Calculated results with some random noise added

We ran approximate HSE06 on a defect pair of a Sc-for-Hf substitution and Cu at an interstitial site in monoclinic HfO2 (space group #14) and found that its transition level below conduction band (+1/0) is 2.54 eV. When a defect pair of a La-for-Zr substitution and a Ti-for-Hf substitution in monoclinic ZrHfO4 (space group #7) (ordered arrangement of the alloy atoms) is calculated with approximate HSE06, the binding energy (positive if they attract) (Fermi level at mid-gap) is 0.17 eV. We ran approximate HSE06 on a Si-for-Al substitution in α-Al2O3 (remark: some electrons of Si_Al(-2) may be the host's own; some electrons of Si_Al(-3) may be the host's own) and found that its transition level above valence band (-2/-3) is 7.98 eV. When a defect pair of a B-for-Ga substitution and a Si-for-Ga substitution in GaN is calculated with approximate HSE06, the binding energy (positive if they attract) (B_Ga(0) + Si_Ga(+1) → B_Ga–Si_Ga(+1)) is 0.11 eV. When a defect pair of a Hf-for-Zr substitution and a Ti-for-Zr substitution in m-ZrO2 is calculated with approximate HSE06, the transition level above valence band (0/-1) is 3.99 eV.